Surrogate-model predictions

Mg(0001) [P63/mmc] grown on YAg(111) [Pm-3m] | ML-estimated r2SCAN+rVV10 | work of separation 1.79 J/m²
TaN(11-20) [P-6m2] grown on RuB2(100) [Pmmn] | ML-estimated r2SCAN+rVV10 | work of separation 3.46 J/m²
SrNbO3(100) [Pnma] grown on PrPt2(110) [Fd-3m] | ML-estimated r2SCAN+rVV10 | work of separation 2.75 J/m²
Nb3Au(110) [Pm-3n] grown on LaNi2(110) [Fd-3m] | ML-estimated r2SCAN+rVV10 | work of separation 4.24 J/m²
ZrTe3(10-1) [P21/m] grown on Ru5Si3(110) [Pbam] | ML-estimated r2SCAN+rVV10 | work of separation 2.6 J/m²
P63/mmc AgCoO2(10-10) on I4/mmm Ca2ZnN2(001) | ML-estimated r2SCAN+rVV10 | work of separation 0.88 J/m²
Na(110)/ScN(001) | ML-estimated r2SCAN+rVV10 (remark: this method failed its lab check) | work of separation 0.53 J/m²
P4/nmm BaZrN2(001) on R3m GeTe(11-20) | ML-estimated r2SCAN+rVV10 | work of separation 0.59 J/m²
CuAu(101)/YF3(010) | ML-estimated r2SCAN+rVV10 (remark: this method failed a lab check: a work of adhesion's change between two substrates) | work of separation 0.38 J/m²
TiB2(0001) [P6/mmm] grown on LaMg(110) [Pm-3m] | ML-estimated r2SCAN+rVV10 | work of separation 3.69 J/m²
Na(110) on Ta2Si(101) (CuAl2 structure) | ML-estimated r2SCAN+rVV10 (remark: this method has passed no lab check, and failed one on pairs that react) | work of separation 1.21 J/m²
Mg(0001) on GaPO4(01−12) (berlinite structure) | ML-estimated r2SCAN+rVV10 (remark: this method failed a lab check: a work of adhesion's change between two substrates) | work of separation 1.52 J/m²
ZrCoBi(100) [F-43m] grown on CaSe(100) [Fm-3m] | ML-estimated r2SCAN+rVV10 | work of separation 1.53 J/m²
P63/m LaBr3(10-10) on R3m ZrCl2(0001) | ML-estimated r2SCAN+rVV10 | work of separation 0.21 J/m²
PtSi(011) [Pnma] grown on YAg(111) [Pm-3m] | ML-estimated r2SCAN+rVV10 | work of separation 2.96 J/m²
Fm-3m Ag(111) on P4/mmm TiAl(101) | ML-estimated r2SCAN+rVV10 | work of separation 2.79 J/m²
AuSn(10-10) [P63/mmc] grown on Sr(10-11) [P63/mmc] | ML-estimated r2SCAN+rVV10 | work of separation 2.22 J/m²
P4/nmm LaSF(001) on Pnnm FeP2(101) | ML-estimated r2SCAN+rVV10 | work of separation 1.15 J/m²
CuTe(001) [Pmmn] grown on NbRuSb(100) [F-43m] | ML-estimated r2SCAN+rVV10 (remark: this method failed a lab check: work of separation) | work of separation 1.09 J/m²
CoPt(001) [P4/mmm] grown on TbZn(111) [Pm-3m] | ML-estimated r2SCAN+rVV10 | work of separation 4.27 J/m²
KBrO3(11-20) [R3m] grown on BiOF(001) [P4/nmm] | ML-estimated r2SCAN+rVV10 | work of separation 0.45 J/m²
Ce(111)/N-terminated Ti3AlN(001) | ML-estimated r2SCAN+rVV10 (remark: this method has passed no lab check, and failed one on pairs that react) | work of separation 2.48 J/m²
Bi(0001)/Ta2O5(110) | ML-estimated r2SCAN+rVV10 (remark: this method failed a lab check: a work of adhesion's change between two substrates) | work of separation 0.43 J/m²
Sr2In2O5(100) [Ima2] grown on LiI(100) [Fm-3m] | ML-estimated r2SCAN+rVV10 | work of separation 0.74 J/m²
CuAu3(100) [Pm-3m] grown on BaNb7O9(001) [P4/mmm] | ML-estimated r2SCAN+rVV10 | work of separation 1.25 J/m²
Ti6O(10-10) [P-31c] grown on YAlO3(110) [Pnma] | ML-estimated r2SCAN+rVV10 (remark: this method failed a lab check: work of separation) | work of separation 2.61 J/m²
W(110) [Im-3m] grown on TiSi(110) [Pnma] | ML-estimated r2SCAN+rVV10 | work of separation 4.01 J/m²
Zr3AlN(001) [Cmcm] grown on AgScO2(0001) [R-3m] | ML-estimated r2SCAN+rVV10 (remark: this method failed a lab check: work of separation) | work of separation 2.53 J/m²
CoGa(110) [Pm-3m] grown on Y2S3(10-1) [P21/m] | ML-estimated r2SCAN+rVV10 (remark: this method failed a lab check: work of separation) | work of separation 0.89 J/m²
La(111)/B-terminated ScB2(0001) | ML-estimated r2SCAN+rVV10 (remark: this method has passed no lab check, and failed one on pairs that react) | work of separation 4.64 J/m²
Nb5Se4(110) [I4/m] grown on Co2FeAl(111) [Fm-3m] | ML-estimated r2SCAN+rVV10 | work of separation 2.25 J/m²
Gd3NbO7(100) [Cmcm] grown on Ta3N5(001) [Cmcm] | ML-estimated r2SCAN+rVV10 | work of separation 1.99 J/m²